According to ML-DFT (r2SCAN), Ti6CrFeIr4 (Fmmm) has a bulk modulus of 212 GPa.

According to ML-r2SCAN+rVV10, BaZn3Al2 (221) (Cmcm) has a surface energy of 0.93 J/m².

According to ML-r2SCAN+rVV10, glassy (SnO2)0.485(ZnO)0.299(HfO2)0.186(Al2O3)0.031 (remark: a learned potential made the glass) has a formation energy of -2.18 eV/atom.

At the ML-DFT (r2SCAN) level, Co4Pt4Ga (I4/mmm) shows an estimated band gap of 0.00 eV.

According to ML-DFT (r2SCAN), GaGe4 (Pmma) has an energy of formation of 0.07 eV per atom.

According to ML-DFT (r2SCAN), Mg2Ta5Ti3AuC8 (Pmm2) has a plasma frequency of 2.96 eV.

At the ML-hybrid DFT (HSE06) level, the point defect V_Li in Li5MgZnAs3 (P63mc) (remark: further charges may be stable) shows a transition level above valence band (0/-1) of 0.05 eV.

At the ML-r2SCAN+rVV10 level, glassy Ti30Te36Se34 (remark: a learned potential made the glass) shows a formation energy of -0.68 eV/atom.

At the ML-HSE06 + spin-orbit coupling level, the interface of GaAs0.25Sb0.75 with Al0.625Ga0.375As0.8125Sb0.1875, (001) orientation, at the in-plane lattice constant of InAs (remark: this method failed a lab check) shows an electron barrier from the first layer into the second of 0.23 eV.

According to ML-DFT (r2SCAN), Cs2In2SiP4 (130) (Ibam) has a surface energy of 0.32 J/m².

According to ML-DFT (r2SCAN), YSb on diamond (110) has an interface energy of 4.32 J/m².

At the ML-HSE06 + spin-orbit coupling level, the interface of GaAs with GaAs0.625P0.375, (110) orientation, at the in-plane lattice constant of GaAs0.625P0.375 (remark: this method failed a lab check) shows a hole barrier from the first layer into the second of 0.26 eV.

At the ML-hybrid DFT (HSE06) level, O vacancy in TiSiO4 (F-43m) (remark: further charges may be stable) shows a transition level above valence band (+1/0) of 2.46 eV.

According to ML-DFT (r2SCAN), glassy (TiO2)0.876(Ta2O5)0.062(La2O3)0.062 (remark: a learned potential made the glass) has a static dielectric constant of 29.8.

According to ML-r2SCAN+U+rVV10, Pt3CrO8 (C2/m) has an energy of formation of -1.01 eV per atom.

At the ML-r2SCAN+rVV10 level, LiSc(NH2)4 (P21/c) shows a mean electron mass of 0.89 electron masses.

According to ML-r2SCAN+rVV10, monolayer PtTe2 on Nb2CS2 has a unrelaxed work of separation of 0.36 J/m².

According to ML-DFT (r2SCAN), La2Zn2Ge3 (Cmcm) has a plasma frequency of 2.39 eV.

At the ML-DFT (r2SCAN) level, NaHgPO4 (Cmcm) (for T = 300 K) shows an isotopically pure lattice thermal conductivity of 2.64 W/(m K).

At the ML-DFT (r2SCAN) level, Sr16YbMnSn4 (C2/m) shows a plasma frequency of 1.14 eV.

At the ML-DFT (r2SCAN) level, NaPuMoO4(SeO4) (I-4) shows a hole mass of 27.3 m_e.

At the ML-hybrid DFT (HSE06) level, the point defect Zn_i in Zn3MgSe4 (I-42m) (remark: further charges may be stable) shows a transition level above valence band (+1/0) of 2.30 eV.

At the ML-DFT (r2SCAN) level, the (031) surface of Sb3Ga4Ir2 (Immm) shows a work function of 4.51 eV.

According to ML-r2SCAN+U, MoPtO4 (P21/c) has an estimated band gap of 0.46 eV.

At the ML-r2SCAN with HSE06 band edges level, TaIr on InGaP2(001) (remark: this method failed a lab check) shows an electron barrier of 0.72 eV.

At the ML-r2SCAN+D3 level, amorphous Ge16Te75Se9 (remark: a learned potential made the glass) shows a formation energy of 0.06 eV/atom.

At the ML-r2SCAN+U level, NiCoW2O8 (P1) (for T = 300 K) shows an isotopically pure lattice thermal conductivity of 5.0 W/(m K).

According to ML-r2SCAN+rVV10, Cu2GeTe3 (copper germanium telluride) (Cmc21) has an estimated band gap of 0.00 eV.

According to ML-DFT (r2SCAN), Au3Sc2Ir (Cmcm) has an estimated band gap of 0.00 eV.

At the ML-RPBE level, HfTa2C3 (11-1) (C2/m) shows an adsorption energy of H by RPBE of -0.09 eV.

According to ML-DFT (r2SCAN), the neutral point defect V_Pt in LaHfPt6 (P4/mmm) (at the Pt-rich extreme) has a defect formation energy of 1.09 eV.

According to ML-DFT (r2SCAN), the neutral point defect V_P in In8Mo3P8Pb (P-3m1) (at the P-rich extreme) has a defect formation energy of 1.90 eV.